InGaAs (In fraction 0.9375)/AlAsSb (Sb fraction 0.6875) heterojunction, strained to InAs (110) / ML-HSE06 + SOC (remark: this method failed a lab check) / electron barrier from In0.9375Ga0.0625As into AlAs0.3125Sb0.6875: 1.31 eV
ZnMgSe (Zn fraction 0.1875)/In0.375Al0.625As0.8125P0.1875 heterojunction, strained to In0.5Al0.5As0.5625P0.4375 (001) / ML-HSE06 + SOC (remark: this method failed a lab check) / electron barrier from Zn0.1875Mg0.8125Se into In0.375Al0.625As0.8125P0.1875: 0.01 eV